Estimates, from a fitted model

# ML-estimated formation energy [eV/at.]; ML-estimated volume per atom [Å³ per atom]; ML-estimated highest phonon frequency [cm⁻¹]; ML-estimated coefficient of thermal conductivity [W/mK]
Zn3TeNb -0.29, 19.13, 268, 4.66
Nb3P -0.69, 16.25, 405, 5.8
K4TiSe4 -1.4, 33.3, 327, 0.87
FeF5 -1.7, 13.26, 750, 1.92
Li3TlF6 -2.7, 11.10, 551, 1.94
cubic KH2 [Fm-3m, no. 225] -0.25, 17.79, 1397, 4.86
PrEr3S6 -2.4, 22.8, 342, 1.51
tetragonal SrNd2PtO5 [P4/mbm, no. 127] -2.9, 14.39, 669, 2.05
TaAg3S4 -0.54, 25.0, 405, 0.99
SrBe13 -0.04, 10.37, 854, 41.7
Co3.1Mo9.9 0.00, 14.47, 289, 16.4
Cd4Mn 0.03, 20.6, 164, 21.7
YbScO3 -3.8, 12.00, 660, 4.31
rubidium phosphide -0.34, 40.6, 153, 0.76
YZr -0.08, 27.8, 154, 16.1
Fe2.13Ga0.87O4 -1.8, 10.60, 679, 7.2
GeAs2S4 -0.24, 24.7, 422, 1.66
Na7AsS6 -1.1, 22.7, 399, 1.15
Ba3SiSn2O9 -2.8, 13.80, 880, 4.22
GdBH2O3 -2.4, 9.70, 2604, 2.66
TiGa2 -0.44, 15.83, 278, 27.4
rhombohedral Ti8Sn41 [R-3, no. 148] -0.20, 23.8, 215, 20.4
ScPtF7 -2.7, 13.48, 654, 2.40
orthorhombic Ba9B2O12 [Pnma, no. 62] -3.0, 18.33, 977, 1.31